Machine-learning estimates, not calculations

{"compound": "cubic SrF2 (110)/tetragonal CuAlS2 (101)", "method": "ML-r2SCAN+rVV10", "work of separation W_sep [J m-2]": 0.84}